ML estimates for materials that may not exist (not first-principles results):

OsSi16Ti17W2 (Cm) was studied in ML-DFT-r2SCAN, where its B0 equals 170 GPa.

Within ML-DFT-r2SCAN, Al3Cu16Dy4In (Cm) is found to have an enthalpy of formation of -0.28 eV/atom.

Within ML-DFT-HSE06, BeO2Rb2 (P-1) is found to have an estimated energy gap of 4.09 eV.

Within ML-r²SCAN+rVV10, La5PTe4 (I4/mmm) is found to have an enthalpy of formation of -1.84 eV/atom.